ML-r2SCAN gives the Au impurity in Cu at T = 500 K a free energy of solute segregation to grain boundaries of -0.33 eV. ML-r2SCAN predicts that a (101)-oriented CsGaSeCl2 surface (Immm, orthorhombic) has a surface energy γ of 0.11 J/m2.